Estimates, from a fitted model

Columns: ML-estimated Debye temperature [kelvin]; ML-estimated formation enthalpy [eV/atom]; ML-estimated linear thermal expansion coefficient [10⁻⁶/K]; ML-estimated thermal conductivity λ [W/(m K)]; ML-estimated bulk modulus B [GPa]
Ge0.99Sn0.01Rh1.08, 330 -0.58 12.7 8 163
NdSiTe3, 179 -0.94 13.8 0.72 35.9
Be2GaCuSe4, 340 -0.74 8.5 6.5 82
NbRu2As2, 345 -0.48 9.8 9 195
Ta0.97Hf0.03, 258 -0.03 6.5 44 197
Be13Sb, 862 -0.01 10.3 50 111
Mo4.4Re0.6Si3, 494 -0.38 7.9 12 247
CaRuIn5, 226 -0.31 16.1 24 66
Ga4O4Se3, 289 -1.47 10.5 3.5 56
YBPt4, 285 -0.78 8.6 23 209
Ba2SnTe2Se2, 156 -1.41 15.4 0.68 26.4
HfScNbVGa, 281 -0.33 8.9 9 115
Eu2Pb3, 140 -0.64 20.0 9 39.2
Nb2ZnC, 465 -0.46 7.8 22 176
Mo8P41, 519 -0.30 6.9 12 117
GePrNi, 253 -0.76 12.4 5.8 99